ML-DD-RSH-CAM gives a chlorine dopant on a sulfur site in DyMgScS4 (#4) (remark: further charges may be stable; 4f levels left out) a transition level above valence band (0/-1) of 3.2 eV.
ML-r2SCAN+rVV10 predicts that HgGa4Sb4S (#1) (temperature: 300) has a mean lattice thermal conductivity with one isotope of each element at 300 K by the Boltzmann equation in r2SCAN of 3.0 W/(m K).
ML-r2SCAN+rVV10 gives the interface between sodium(110) and molybdenum mononitride (10−10) (remark: this method failed a lab check) a work of separation of 1.3 J/m².
ML-DFT-r2SCAN gives ScGa3HTe5 (C2/m) (temperature: 300) a mean lattice thermal conductivity with one isotope of each element at 300 K by the Boltzmann equation in r2SCAN of 2.3 W/(m K).